All results below come from a machine-learned surrogate that estimates what the named method would give; none is a calculation or measurement. Some random noise has been added.

The minimum segregation energy (interface minus semiconductor interior, at the most favourable site) obtained with ML-predicted r2SCAN for an interface between Tm and SiGe(001) containing substitutional Bi (remark: an idealized interface) is -1.7 eV.
We report the ML-predicted r2SCAN energy of segregation (dopant at the optimal interface site minus dopant in the semiconductor) for the HfGe/SiGe(001) interface with an extra Fe atom between lattice sites (remark: an idealized interface) as -2.07 eV.
Using ML-predicted r2SCAN, we find that the segregation energy (final minus initial energy as the dopant leaves the semiconductor interior for the best interface site) for substitutional Sn placed at the ScSi (CrB type)-on-Ge(110) interface (remark: an idealized interface) is -0.37 eV.
Here the segregation energy (energy change on moving the dopant from inside the semiconductor to its most stable interface site) for H at an interstitial site at the boundary between SiGe(110) and a film of AuGa (relaxed from COD 9008926) (remark: an idealized interface) is given by ML-predicted r2SCAN as about -1.6 eV.
